ML-HSE06 with spin–orbit coupling predicts that the Cd0.875Hg0.125S/Mg0.25Cd0.75S heterojunction, coherently strained to (001)-oriented GaAs (remark: this method failed a lab check) has an electron barrier from Hg0.125Cd0.875S into Cd0.75Mg0.25S of 0.49 eV. ML-HSE06 with spin–orbit coupling gives the InP0.1875As0.8125/GaSb0.9375As0.0625 heterojunction, coherently strained to (001)-oriented InP (remark: this method failed a lab check) an electron barrier from InAs0.8125P0.1875 into GaAs0.0625Sb0.9375 of 0.90 eV. ML-HSE06 with spin–orbit coupling gives the Al0.6875In0.3125P/GaP0.25As0.75 heterojunction, coherently strained to (001)-oriented In0.75Al0.25As (remark: this method failed a lab check) an electron barrier from In0.3125Al0.6875P into GaAs0.75P0.25 of -0.22 eV. ML-HSE06 with spin–orbit coupling gives the Ga0.5625In0.4375As/In0.9375Al0.0625As0.125P0.875 heterojunction, coherently strained to (001)-oriented InP (remark: this method failed a lab check) an electron barrier from In0.4375Ga0.5625As into In0.9375Al0.0625As0.125P0.875 of 0.32 eV. ML-HSE06 with spin–orbit coupling predicts that In0.25Al0.75As/In0.4375Al0.0625Ga0.5P on InP(001) (remark: this method failed a lab check) has an electron barrier from In0.25Al0.75As into In0.4375Al0.0625Ga0.5P of -0.24 eV. ML-HSE06 with spin–orbit coupling predicts that the GaSb0.8125As0.1875/CdTe0.4375Se0.5625 heterojunction, coherently strained to (001)-oriented CdTe (remark: this method failed a lab check) has an electron barrier from GaAs0.1875Sb0.8125 into CdSe0.5625Te0.4375 of 0.18 eV. ML-HSE06 with spin–orbit coupling gives the Ga0.8125In0.1875Sb/In0.1875Al0.8125As0.5625Sb0.4375 heterojunction, coherently strained to (110)-oriented In0.8125Ga0.1875P (remark: this method failed a lab check) an electron barrier from In0.1875Ga0.8125Sb into In0.1875Al0.8125As0.5625Sb0.4375 of 0.21 eV. ML-HSE06 with spin–orbit coupling gives the ZnTe0.625S0.375/Al0.5625Ga0.4375As0.3125Sb0.6875 heterojunction, coherently strained to (001)-oriented ZnSe (remark: this method failed a lab check) an electron barrier from ZnS0.375Te0.625 into Al0.5625Ga0.4375As0.3125Sb0.6875 of -0.18 eV. ML-HSE06 with spin–orbit coupling gives the Ga0.75In0.25P/Ga0.5In0.5As heterojunction, coherently strained to (001)-oriented InP (remark: this method failed a lab check) an electron barrier from In0.25Ga0.75P into In0.5Ga0.5As of -0.50 eV. ML-HSE06 with spin–orbit coupling gives the In0.625Al0.25Ga0.125As/InAs heterojunction, coherently strained to (001)-oriented GaAs (remark: this method failed a lab check) an electron barrier from In0.625Al0.25Ga0.125As into InAs of -0.41 eV. ML-HSE06 with spin–orbit coupling gives the Al0.6875In0.3125N/Ga0.75In0.25N heterojunction, coherently strained to (0001)-oriented In0.375Ga0.625N (remark: this method failed a lab check) an electron barrier from In0.3125Al0.6875N into In0.25Ga0.75N of -0.51 eV. ML-HSE06 with spin–orbit coupling predicts that In0.5Ga0.5As/In0.3125Ga0.6875P on GaAs(001) (remark: this method failed a lab check) has an electron barrier from In0.5Ga0.5As into In0.3125Ga0.6875P of 0.61 eV. ML-HSE06 with spin–orbit coupling predicts that AlAs/InP0.75Sb0.25 on AlP(001) (remark: this method failed a lab check) has an electron barrier from AlAs into InP0.75Sb0.25 of -0.30 eV. ML-HSE06 with spin–orbit coupling predicts that In0.375Ga0.625As0.4375Sb0.5625/In0.3125Ga0.6875As0.25Sb0.75 on InP(001) (remark: this method failed a lab check) has an electron barrier from In0.375Ga0.625As0.4375Sb0.5625 into In0.3125Ga0.6875As0.25Sb0.75 of 0.15 eV. ML-HSE06 with spin–orbit coupling gives the InP/ZnTe0.25Se0.75 heterojunction, coherently strained to (110)-oriented ZnSe0.75Te0.25 (remark: this method failed a lab check) an electron barrier from InP into ZnSe0.75Te0.25 of 0.30 eV. ML-HSE06 with spin–orbit coupling gives the MgTe0.0625S0.9375/AlSb heterojunction, coherently strained to (001)-oriented InP (remark: this method failed a lab check) an electron barrier from MgS0.9375Te0.0625 into AlSb of 0.03 eV. ML-HSE06 with spin–orbit coupling gives the Zn0.625Mg0.375O/Ga0.625In0.375N heterojunction, coherently strained to (0001)-oriented Mg0.3125Zn0.6875O (remark: this method failed a lab check) an electron barrier from Mg0.375Zn0.625O into In0.375Ga0.625N of -1.12 eV. ML-HSE06 with spin–orbit coupling gives the In0.9375Ga0.0625P0.4375Sb0.5625/InP0.6875As0.3125 heterojunction, coherently strained to (001)-oriented In0.75Al0.25As (remark: this method failed a lab check) an electron barrier from In0.9375Ga0.0625P0.4375Sb0.5625 into InAs0.3125P0.6875 of -0.19 eV. ML-HSE06 with spin–orbit coupling gives the InSb/Cd0.6875Zn0.3125S heterojunction, coherently strained to (001)-oriented GaSb (remark: this method failed a lab check) an electron barrier from InSb into Zn0.3125Cd0.6875S of -0.27 eV. ML-HSE06 with spin–orbit coupling gives the GaAs/ZnTe0.625Se0.375 heterojunction, coherently strained to (001)-oriented GaAs (remark: this method failed a lab check) an electron barrier from GaAs into ZnSe0.375Te0.625 of 0.50 eV. ML-HSE06 with spin–orbit coupling predicts that the Al0.5Ga0.5As0.625Sb0.375/InP heterojunction, coherently strained to (001)-oriented AlAs0.4375P0.5625 (remark: this method failed a lab check) has an electron barrier from Al0.5Ga0.5As0.625Sb0.375 into InP of -0.31 eV. ML-HSE06 with spin–orbit coupling predicts that In0.6875Ga0.3125As/ZnSe on InP(001) (remark: this method failed a lab check) has an electron barrier from In0.6875Ga0.3125As into ZnSe of 0.69 eV. ML-HSE06 with spin–orbit coupling predicts that the AlAs/GaSb0.75P0.25 heterojunction, coherently strained to (001)-oriented In0.25Al0.75P (remark: this method failed a lab check) has an electron barrier from AlAs into GaP0.25Sb0.75 of 0.12 eV. ML-HSE06 with spin–orbit coupling gives the In0.1875Al0.3125Ga0.5As/In0.25Al0.375Ga0.375P heterojunction, coherently strained to (001)-oriented GaP0.5625Sb0.4375 (remark: this method failed a lab check) an electron barrier from In0.1875Al0.3125Ga0.5As into In0.25Al0.375Ga0.375P of -0.01 eV. ML-HSE06 with spin–orbit coupling predicts that the Ga0.375Al0.625Sb/In0.5625Al0.4375As0.5625P0.4375 heterojunction, coherently strained to (001)-oriented InP (remark: this method failed a lab check) has an electron barrier from Al0.625Ga0.375Sb into In0.5625Al0.4375As0.5625P0.4375 of -0.29 eV. ML-HSE06 with spin–orbit coupling gives the Al0.5625In0.4375As/Al0.75In0.25P heterojunction, coherently strained to (001)-oriented Si0.5Ge0.5 (remark: this method failed a lab check) an electron barrier from In0.4375Al0.5625As into In0.25Al0.75P of -0.23 eV. ML-HSE06 with spin–orbit coupling predicts that the AlP/Al0.4375Ga0.5625As0.1875P0.8125 heterojunction, coherently strained to (001)-oriented GaAs (remark: this method failed a lab check) has an electron barrier from AlP into Al0.4375Ga0.5625As0.1875P0.8125 of 0.32 eV. ML-HSE06 with spin–orbit coupling gives the GaP0.1875As0.8125/Zn0.5625Mg0.4375S0.3125Se0.6875 heterojunction, coherently strained to (001)-oriented Zn0.75Cd0.25Se (remark: this method failed a lab check) an electron barrier from GaAs0.8125P0.1875 into Zn0.5625Mg0.4375S0.3125Se0.6875 of 0.28 eV. ML-HSE06 with spin–orbit coupling predicts that the InP/ZnTe0.4375Se0.5625 heterojunction, coherently strained to (001)-oriented InP (remark: this method failed a lab check) has an electron barrier from InP into ZnSe0.5625Te0.4375 of 0.59 eV. ML-HSE06 with spin–orbit coupling predicts that the InSb0.1875As0.8125/In0.125Al0.875As0.3125Sb0.6875 heterojunction, coherently strained to (001)-oriented GaSb (remark: this method failed a lab check) has an electron barrier from InAs0.8125Sb0.1875 into In0.125Al0.875As0.3125Sb0.6875 of 1.25 eV. ML-HSE06 with spin–orbit coupling predicts that the Hg0.5Zn0.5S0.0625Se0.9375/GaSb0.875P0.125 heterojunction, coherently strained to (110)-oriented GaSb (remark: this method failed a lab check) has an electron barrier from Hg0.5Zn0.5S0.0625Se0.9375 into GaP0.125Sb0.875 of 0.87 eV. ML-HSE06 with spin–orbit coupling gives the GaSb0.5625As0.4375/In0.5Al0.25Ga0.25As0.3125P0.6875 heterojunction, coherently strained to (110)-oriented GaAs (remark: this method failed a lab check) an electron barrier from GaAs0.4375Sb0.5625 into In0.5Al0.25Ga0.25As0.3125P0.6875 of 0.17 eV.